Properties predicted by machine learning for materials that may not exist (not simulated directly).

Calculations on Hg vacancy diffusion in HgS2Zn (P-4m2, No. 115) (ion charge: 2, path: the easiest) with ML-HSE06 on a learned potential's paths yield a diffusion energy barrier of 0.9 eV. With ML-r2SCAN on a learned potential's paths, we obtain for Se_i diffusion in rhombohedral lacunar spinel GaMo4Se8 (path: the easiest) a diffusion energy barrier of 0.5 eV. Calculations on O vacancy diffusion in Cu3Fe5K3O13 (Fdd2, No. 43) (ion charge: -2, path: the easiest) with ML-r2SCAN+U on a learned potential's paths yield a diffusion energy barrier of 0.9 eV. With ML-HSE06 on a learned potential's paths, we obtain for O migration by the vacancy mechanism in Na4Y3ScO8 (P-1) (charge: -2, path: the easiest) a diffusion energy barrier of 1.2 eV. Calculations on Sn_i diffusion in RuSSb4Se8Sn (C2/c, No. 15) (ion charge: 2, path: the easiest) with ML-HSE06 on a learned potential's paths yield a diffusion energy barrier of 0.5 eV. Calculations on Ti_i diffusion in GeSi2Ti5 (I4/mcm, No. 140) (path: the easiest) with ML-r2SCAN on a learned potential's paths yield a diffusion energy barrier of 0.4 eV. Calculations on Bi vacancy diffusion in BiSbTe3 (P2/m, No. 10) (ion charge: 3, path: the easiest) with ML-HSE06 on a learned potential's paths yield a diffusion energy barrier of 1.5 eV. Calculations on Na vacancy diffusion in Na3O8V3 (C2/c, No. 15) (ion charge: 2, path: the easiest) with ML-r2SCAN+U on a learned potential's paths yield a diffusion energy barrier of 0.6 eV. With ML-r2SCAN on a learned potential's paths, we obtain for Ba_i diffusion in BaO9SnTi3 (P-6c2, No. 188) (ion charge: 2, path: the easiest) a diffusion energy barrier of 2.7 eV. With ML-r2SCAN on a learned potential's paths, we obtain for Si vacancy diffusion in CSi3 (P-4m2, No. 115) (path: the easiest) a diffusion energy barrier of 1.4 eV. With ML-HSE06 on a learned potential's paths, we obtain for S vacancy diffusion in AsSSi (Pnna, No. 52) (ion charge: -2, path: the easiest) a diffusion energy barrier of 1.1 eV. With ML-r2SCAN on a learned potential's paths, we obtain for N vacancy diffusion in N4Ti3V (Pm-3m, No. 221) (path: the easiest) a diffusion energy barrier of 3.4 eV. Calculations on Cd_i diffusion in CdS (cadmium(II) sulfide) (P63mc, No. 186) (ion charge: 2, path: the easiest) with ML-r2SCAN+rVV10 on a learned potential's paths yield a diffusion energy barrier of 0.5 eV. With ML-HSE06 on a learned potential's paths, we obtain for Li_i diffusion in LiMgSSi (R-3m, No. 166) (ion charge: 2, path: the easiest) a diffusion energy barrier of 0.4 eV. Calculations on Si_i diffusion in AlKSi4Te10 (I-4, No. 82) (ion charge: 3, path: the easiest) with ML-r2SCAN+rVV10 on a learned potential's paths yield a diffusion energy barrier of 0.7 eV. With ML-HSE06 on a learned potential's paths, we obtain for P migration by the interstitial mechanism in MgP2 (P41212) (charge: 2, path: the easiest) a diffusion energy barrier of 0.6 eV. With ML-r2SCAN on a learned potential's paths, we obtain for O migration by the vacancy mechanism in Sr2FeO4 (P21/c) (charge: -2, path: the easiest) a diffusion energy barrier of 0.7 eV. Calculations on Ag migration by the vacancy mechanism in BaAgCuSiTe4 (I-4) (charge: 1, path: the easiest) with ML-r2SCAN on a learned potential's paths yield a diffusion energy barrier of 0.5 eV. With ML-r2SCAN+rVV10 on a learned potential's paths, we obtain for Zn vacancy diffusion in TbTe3TlZn (Cmcm, No. 63) (ion charge: 1, path: the easiest) a diffusion energy barrier of 1.1 eV. Calculations on Cu migration by the vacancy mechanism in Cu2ZnTeSe2 (Cmc21) (charge: 2, path: the easiest) with ML-HSE06 on a learned potential's paths yield a diffusion energy barrier of 0.6 eV. With ML-HSE06 on a learned potential's paths, we obtain for Ni_i diffusion in F6KNiTl (P-31c, No. 163) (ion charge: 1, path: the easiest) a diffusion energy barrier of 1.2 eV. Calculations on Tl_i diffusion in GaSb4Tl3 (P-43m, No. 215) (ion charge: 3, path: the easiest) with ML-r2SCAN+rVV10 on a learned potential's paths yield a diffusion energy barrier of 0.5 eV. With ML-r2SCAN on a learned potential's paths, we obtain for F vacancy diffusion in Cu2FNO4 (C2/c, No. 15) (ion charge: -1, path: the easiest) a diffusion energy barrier of 0.4 eV. Calculations on O vacancy diffusion in SbO2 (antimony(III,V) oxide) (C2/c, No. 15) (ion charge: -2, path: the easiest) with ML-HSE06 on a learned potential's paths yield a diffusion energy barrier of 0.7 eV. With ML-HSE06 on a learned potential's paths, we obtain for F_i diffusion in Ba2F2Mn2OS2 (I4/mmm, No. 139) (ion charge: -1, path: the easiest) a diffusion energy barrier of 0.3 eV. With ML-r2SCAN on a learned potential's paths, we obtain for Nb migration by the vacancy mechanism in SrNb4O11 (P-1) (charge: 3, path: the easiest) a diffusion energy barrier of 2.4 eV. Calculations on Ca vacancy diffusion in BiCa3N (Pm-3m, No. 221) (ion charge: 2, path: the easiest) with ML-r2SCAN on a learned potential's paths yield a diffusion energy barrier of 0.9 eV. With ML-r2SCAN on a learned potential's paths, we obtain for Ca migration by the vacancy mechanism in Ca2TiO4 (Pbam) (charge: 2, path: the easiest) a diffusion energy barrier of 0.7 eV. Calculations on N vacancy diffusion in NPdTi3 (Pm-3m, No. 221) (path: the easiest) with ML-r2SCAN on a learned potential's paths yield a diffusion energy barrier of 3.8 eV. Calculations on S_i diffusion in Mn2S4Tl (P2/m, No. 10) (path: the easiest) with ML-r2SCAN on a learned potential's paths yield a diffusion energy barrier of 0.6 eV. Calculations on O_i diffusion in CaO6Y2 (P-31m, No. 162) (path: the easiest) with ML-r2SCAN on a learned potential's paths yield a diffusion energy barrier of 1.3 eV. Calculations on O vacancy diffusion in Co2O7Ta2 (F222, No. 22) (ion charge: -2, path: the easiest) with ML-r2SCAN on a learned potential's paths yield a diffusion energy barrier of 0.7 eV.